Machine-learning estimates, not calculations

Crystal  Theory  Remark  Work of separation W_sep [J m⁻²]
HfC(100) (Fm-3m) grown on AgAlTe2(101) (I-42d)  surrogate r2SCAN+rVV10  this method failed a lab check: work of separation  1.02
Mo(110) (Im-3m) grown on Ru(0001) (P63/mmc)  surrogate r2SCAN+rVV10  -  5.49